Estimates, from a fitted model

# ML-estimated stiffness coefficient C12 [GPa]
Pm-3m BaPdO$_3$: 74
Fm3̄m Cs₃I₆Pr: 6.4
Fe0.13Ni0.87: 150
Mo$_3$Sb$_{6.56}$Te$_{0.44}$: 74
P-62m LuCoAl: 59
GaN$_{0.6}$As$_{0.4}$: 80
P63/mmc Pd2S: 130
Sb$_{4.3}$Te$_{2.7}$Mo$_3$: 63